Surrogate-model predictions (not simulated directly):

1. HfAl₃/Ga₂AsSb(001) contact: ML-DFT (r2SCAN) interface energy 0.93 J/m²
2. AgPu₂F₈ (C2/m): ML-hybrid DFT (HSE06) estimated band gap 0.00 eV